- Dy2O3 [Ia-3, cubic], V(O) migration, ion charge: -2, path: the easiest: ML-HSE06 on a learned potential's paths activation energy for migration 1.0 eV